Machine-learning estimates, not calculations

ML-predicted HSE06 run on monoclinic HfO2 (space group P21/c), Al on Hf's site next to interstitial O finished: complex binding energy for Al_Hf^- + O_i^0 -> (Al_Hf-O_i)^- (energy released on pairing) = 0.63 eV